Provenance: each value below was estimated by a machine-learned model emulating the named method, and none was calculated or measured. Some random noise has been added.

In the ML-predicted hybrid DFT (HSE06) description of an extra Sc atom between lattice sites added to the vacancy-dopant cluster C4V in diamond cubic Si (Fd$\bar{3}$m, cubic), the capture energy (drop in energy on adding one neutral interstitial to the neutral cluster) is 5.6 eV.
ML-predicted hybrid DFT (HSE06) | Cr on Si's site next to interstitial Hf in diamond cubic Si (Fd-3m) | complex binding energy (neutral defects, > 0 is attractive) | 2.5 eV
The value we adopt for the ML-predicted hybrid DFT (HSE06) binding energy (positive if they attract) (between neutral defects) of the niobium interstitial adjacent to the lithium interstitial in bromellite (beryllium monoxide) is 0.24 eV.
System: the V_O–Clᵢ center in ZrSiO₄ (I4₁/amd, tetragonal); functional: ML-predicted hybrid DFT (HSE06); pair binding energy (isolated defects minus complex) for neutral defects: 9.4 eV.
ML-predicted hybrid DFT (HSE06) predicts the E$_{bind}$ (neutral defects, positive if bound) for a substitutional vanadium impurity at the Ge site adjacent to a substitutional Pd impurity at the Ge site in zinc blende Si$_{0.5}$Ge$_{0.5}$ (F$\bar{4}$3m, an ordered alloy) to be 1.3 eV.
For a system consisting of La(111) on Al-ended Ti3AlC2(0001) with H at 11.4 atoms per nm² between them (remark: not checked against measurements), the ML-predicted DFT (r2SCAN) relaxed separation work (lower of the values for leaving the impurity on the film or on the substrate) is about 1.6 J/m^2.
ML-predicted hybrid DFT (HSE06) pairing energy (positive means attraction) for neutral defects for the Na_i-Co_Si complex in silicon: 1.36 eV.
Entry for Pt on Si's site next to S on Si's site in zinc-blende SiGe (F-43m, an ordered alloy): ML-predicted hybrid DFT (HSE06) binding energy (positive if they attract) (between neutral defects) = about 1.5 eV.
When a defect pair of sodium at an interstitial site and a silicon monovacancy (Na$_\text{i}$–V$_\text{Si}$) in alpha-quartz silicon(IV) oxide is treated with ML-predicted hybrid DFT (HSE06), the binding energy E$_b$ (neutral defects, positive = bound) is 5.30 eV.
Within ML-predicted hybrid DFT (HSE06), the binding energy (positive if they attract) (between neutral defects) for a substitutional Br dopant adjacent to a substitutional Cl dopant in cubic diamond (C) comes to 2.3 eV.
The predicted complex binding energy for neutral pair from neutral constituents (positive if bound) for Nb on Sn's site next to interstitial Hf in alpha-SnO (P4/nmm), using ML-predicted hybrid DFT (HSE06), is about -0.03 eV.
In the case of a pair made of a Ta-for-W substitution and an interstitial Cr atom in tungstenite (WS₂) (P6₃/mmc), the Eb (positive = bound) for neutral defects from ML-predicted hybrid DFT (HSE06) is 1.9 eV.
According to ML-predicted hybrid DFT (HSE06), the Eb (neutral defects, energy cost of separating the pair) for vanadium on Sn's site next to interstitial Zn in rutile SnO2 (P42/mnm) equals about 0.7 eV.
With the ML-predicted DFT (r2SCAN) functional, the relaxed work of adhesion for a film of Al(001) on B-ended AlB2(0001) with a sheet density of 8.6e14 F atoms per cm² at the interface (remark: not checked against measurements) works out to about 1.7 J/m^2.
With exchange and correlation described by ML-predicted hybrid DFT (HSE06), the binding energy of the complex (positive means attraction) for neutral pair from neutral constituents for a complex of a Ba-for-Hf substitution and a missing O atom (Ba_Hf–V_O) in HfZrO4 (HZO) (Pc, chemically ordered alloy) is 6.7 eV.
In this work, the E$_b$ (neutral defects, energy released on pairing) for the B interstitial adjacent to the Zr interstitial in zinc-blende Si$_{0.5}$Ge$_{0.5}$ (ordered mixed crystal) at the ML-predicted hybrid DFT (HSE06) level is 1.9 eV.
Within the ML-predicted hybrid DFT (HSE06) approximation, the pairing energy (neutral pair from neutral constituents, positive = bound) for the Ni–vacancy complex (Ni$_{\mathrm{Sc}}$–V$_{\mathrm{Sc}}$) in cubic Sc$_2$O$_3$ (#206) takes the value 0.34 eV.
We consider F on the Ge site adjacent to S on the Ge site in zinc-blende GeSi (#216, ordered alloy), for which the ML-predicted hybrid DFT (HSE06) binding energy (positive if they attract) (between neutral defects) is about 1.87 eV.
